Formula; Space group; Method; CBM effective mass [mₑ]
Te10H14C5O; P3; ML-r2SCAN+rVV10; 0.68
GaSrNO; P6_3mc, No. 186; ML-r²SCAN; 0.258
NiAsSbO6; P2_1, No. 4; ML-r²SCAN; 0.31
Sc6Pr4Sr2Ge2O21; P1, No. 1; ML-r2SCAN+rVV10; 1.85
SAs2O7; P6_3/m, No. 176; ML-r²SCAN; 0.79
Fr3KAg2H6; P-3m1; ML-r²SCAN; 0.59
BaSrMg2H6Br2; P-1; ML-r²SCAN; 0.79
BiIn2AlSe6; C2/c; ML-r2SCAN+rVV10; 0.51
barium calcium magnesium selenide BaCa2MgSe4; Cmcm, No. 63; ML-r2SCAN+rVV10; 0.49
sodium indium neptunium fluoride NaInNpF6; Cmme, No. 67; ML-r2SCAN+rVV10; 33
Gd2MoO12Se3; P-1, No. 2; ML-r²SCAN; 11.2
Ba2MgSe2Cl2; I4/mmm; ML-r2SCAN+rVV10; 0.45
TeAt3; C2/m, No. 12; ML-r2SCAN+rVV10; 0.48
AgMg3PdP3O12; C2/c, No. 15; ML-r2SCAN+rVV10; 11.2
ScS24Cl3; R3m, No. 160; ML-r2SCAN+rVV10; 2.9
Zn3Li4Rb2Ge3S12; I4/mmm, No. 139; ML-r²SCAN; 0.59